ML-r2SCAN predicts that LiNa₃O₆Pt₂ (C2/m) has an effective mass of holes of 3.4 m_0.
ML-r2SCAN+rVV10 gives C₁₂H₂₂Br₂ (C2/c) an effective mass of holes of 5.8 m_0.
ML-r2SCAN predicts that Ba₃FeO₇Si (P6₃) has an effective mass of holes of 5.5 m_0.
ML-r2SCAN+rVV10 gives Cl₅KMgZn (C2/c) an effective mass of holes of 3.9 m_0.
ML-r2SCAN+rVV10 predicts that C₃₄H₂₂Te₄ (C2/m) has an effective mass of holes of 2.49 m_0.
ML-r2SCAN+rVV10 predicts that Cl₃CsNaTl (P2₁/m) has an effective mass of holes of 4.1 m_0.
ML-r2SCAN gives MoO₇Si₂ (C2) an effective mass of holes of 5.0 m_0.
ML-r2SCAN gives F₄H₅LiN₂Sr (Pna2₁) an effective mass of holes of 9.7 m_0.
ML-r2SCAN gives Ba₂O₁₀Te₃ (C2/m) an effective mass of holes of 1.71 m_0.
ML-r2SCAN+rVV10 gives CuMnRbSTe (P-1) an effective mass of holes of 1.16 m_0.
ML-r2SCAN+rVV10 gives C₂H₂KN₉ (P4₂/mnm) an effective mass of holes of 12.3 m_0.
ML-r2SCAN+rVV10 gives CsCuS₄Sc₂ (P2/m) an effective mass of holes of 0.83 m_0.